Wherever a method is named below, the value is a machine-learned estimate of what it would give, not a calculation or measurement. Some random noise has been added.

The short answer is that the surrogate hybrid DFT (HSE06) pair binding energy (neutral pair from neutral constituents, > 0 is attractive) for a vacancy of Si next to interstitial Au in ZrSiO4 (I41/amd) is 7.8 eV.
We report the surrogate DFT (r2SCAN) work of separation after relaxation for the tin (100)/rock salt-structured strontium oxide (110) interface after the addition of 3.6e14 atoms/cm² of B (remark: not checked against measurements) as 1.1 J/m^2.
With the surrogate r2SCAN+rVV10 functional, the relaxed adhesion energy (work per area to split the interface, minimized over which surface keeps the impurity) for an interface holding an amount of Ti equivalent to 0.50 ML between indium (101) and Co2Si-structured dinickel silicide (210) (remark: this method has passed no lab check, and failed one on pairs that react) works out to about 2.4 J/m^2.
In this work, the work of separation for an overlayer of cobalt (0001) on hafnium oxide (001) (tetragonal zirconia type) with F at a coverage of 1/4 ML at the buried interface (remark: not checked against measurements) at the surrogate DFT (r2SCAN) level is 1.59 J/m^2.
Turning to a single S atom replacing Si at the boundary between silicon (110) and a film of TiPt3 (remark: an idealized interface), the surrogate DFT (r2SCAN) dopant segregation energy amounts to about -2.08 eV.
When La on Ge's site next to interstitial Au in zinc-blende SiGe (F-43m, an ordered alloy) is treated with surrogate hybrid DFT (HSE06), the complex binding energy for neutral pair from neutral constituents (energy cost of separating the pair) is 2.1 eV.
The surrogate hybrid DFT (HSE06) number for the attachment energy (one extra neutral interstitial joining a neutral cluster, positive if bound) of diamond cubic silicon containing interstitial Al attached to a cluster of three Sn substituted next to a vacancy is 3.4 eV.
Next is an interstitial Sc atom complexed with an interstitial vanadium atom in zinc blende GeSi (F-43m, chemically ordered alloy), where surrogate hybrid DFT (HSE06) puts the E<sub>bind</sub> (neutral defects, > 0 is attractive) at 1.20 eV.
In the case of the ruthenium (0001)/tantalum nitride (11-20) (ε-TaN type) boundary decorated with 0.59 ML of Zr (remark: this method has passed no lab check, and failed one on pairs that react), the work of separation from surrogate r2SCAN+rVV10 is 3.85 J/m^2.
Density functional theory with surrogate hybrid DFT (HSE06) puts the binding energy (positive if they attract) (between neutral defects) for the Ta-Pd pair (Ta_i–Pd_Si) in zincblende Si0.5Ge0.5 (#216, ordered mixed crystal) at 1.6 eV.
The surrogate hybrid DFT (HSE06) prediction for the binding energy (positive if they attract) (between neutral defects) of the Sb-Sb pair (Sb<sub>Zn</sub>–Sb<sub>Se</sub>) in zinc(II) selenide is 2.9 eV.
Result for the silver (111)/Ti-terminated 211 MAX-structured Ti2SC (0001) boundary decorated with 11.3 atoms of H per square nanometre (remark: not checked against measurements), surrogate DFT (r2SCAN) level, relaxed work of separation (impurity left on the energetically preferred surface): about 1.2 J/m^2.
Surrogate hybrid DFT (HSE06) predicts the binding energy (positive if they attract) (between neutral defects) for the Ge<sub>Ga</sub>-Ni<sub>Ga</sub> complex in GaSb-I to be 0.2 eV.
We report the surrogate DFT (r2SCAN) segregation energy (minimum dopant energy over interface sites minus its energy within the semiconductor) for the Zn interstitial where palladium meets silicon (110) (remark: an idealized interface) as about -2.0 eV.
Within the surrogate hybrid DFT (HSE06) approximation, the neutral-pair binding energy for the nearest-neighbour configuration of one Cr atom in place of a host W atom and one Nb atom adsorbed on the sheet in 1L tungsten diselenide takes the value 2.1 eV.
Note that the surrogate DFT (r2SCAN) separation energy per unit area (after relaxation, impurity kept on the side that minimizes the energy) for titanium aluminide (101) on Al-terminated 211 MAX-structured Ti2AlN (0001) with C at an areal density of 7.5 nm^-2 where the two meet (remark: not checked against measurements) is 2.5 J/m^2.
